Values estimated by a neural network for possibly hypothetical materials.

Calculations on a La₃In/InP(110) Schottky junction with ML-r2SCAN with HSE06 band edges (remark: this method failed a lab check) yield a ΦBn of 0.17 eV.
Calculations on the Cu₂O(111)/Pd(111) interface with ML-r2SCAN+rVV10 (remark: this method failed a lab check) yield a separation work of 2.16 J m-2.
With ML-r²SCAN, we obtain for an isolated Al solute atom in titanium (I4̄3m) an impurity solution energy relative to its pure element of -0.98 eV.
Calculations on amorphous HfLaOxNy (Hf:La = 52:48, O:N = 95:5) with ML-r2SCAN with HSE06's shift (remark: a learned potential made the glass; this method failed a lab check) yield an estimated Tauc gap of 4.48 eV.